BeGeAsP [I212121], (011) surface, from the bulk band edges
functional: ML-r2SCAN meta-GGA
ionisation energy: 4.81 eV

ScTiN2 [Fd-3m]
functional: ML-r2SCAN meta-GGA
bulk modulus B: 254 GPa